These notes report only estimates from a machine-learned model of what the named methods would give, not calculations or measurements. Some random noise has been added.

[ML-predicted HSE06] The pair binding energy for a single Bi atom replacing O in the first coordination shell of substitutional C on the O site in HfZrO4 (remark: all defects neutral) is 2.1 eV.
The short answer is that the ML-predicted HSE06 pairwise binding energy for cubic BN containing the Bi_B substitutional defect and one Si atom in place of a host N atom as nearest neighbours (remark: all defects neutral) is about 4.72 eV.
If ML-predicted HSE06 is used for a pair of adjacent defects in monolayer WS2 comprising the V_W defect and Br substituting for S, the resulting pair binding energy (energy of the isolated neutral defects minus that of the neutral pair) is 2.39 eV.
Based on ML-predicted HSE06, the pair binding strength (energy by which the neutral pair lies below its separate neutral constituents) for a single Fe interstitial and Te on the O sublattice on neighbouring sites in bixbyite Y2O3 is estimated at about 0.0 eV.
ML-predicted HSE06 puts the neutral-pair binding energy (positive when the pair is more stable than its separate neutral parts) for Re occupying one Mo site as a nearest neighbour of an adsorbed Cr atom in monolayer MoSe2 at about 1.62 eV.
